Estimated by a model fitted to DFT

Cmcm CaAg(010) on Pmmn Cu3Sn(100) was studied in surrogate r²SCAN+rVV10, where its work of interfacial separation equals 1.68 J m⁻².
the MoN(10−11) (δ-MoN structure)–Nb(110) interface was studied in surrogate r²SCAN+rVV10 (remark: this method has passed no lab check, and failed one on pairs that react), where its work of separation (WoS) equals 4.35 J m⁻².
LaTaO₄(100) on LiO(11-20) was studied in surrogate r²SCAN+rVV10, where its work of interfacial separation equals 1.54 J m⁻².
the C-terminated W₂C(110) (ζ-Fe2N structure)–Al(111) interface was studied in surrogate r²SCAN+rVV10 (remark: this method has passed no lab check, and failed one on pairs that react), where its work of separation (WoS) equals 2.7 J m⁻².
Within surrogate r²SCAN+rVV10, WSi₂(110) on YIr₂(100) is found to have a work of interfacial separation of 3.93 J m⁻².
Within surrogate r²SCAN+rVV10, LaRu₂(111) on BaMg₂Sb₂(0001) (remark: this method failed a lab check: work of separation) is found to have a work of interfacial separation of 1.91 J m⁻².
Within surrogate r²SCAN+rVV10, I4/mmm NbGa3(101) on P63/mcm Nb5N6(10-12) is found to have a work of interfacial separation of 2.7 J m⁻².
PdCu₃(110) on BaAg₅(0001) was studied in surrogate r²SCAN+rVV10, where its work of interfacial separation equals 2.5 J m⁻².